Estimates for ideal, clean interfaces

{"formula": "Au(001) on PbF2(110) (fluorite structure)", "xc": "surrogate r²SCAN+rVV10", "remark": "this method failed a lab check: a work of adhesion's change between two substrates", "reversible work per unit area to separate the interface into two free surfaces [J/m^2]": 0.6}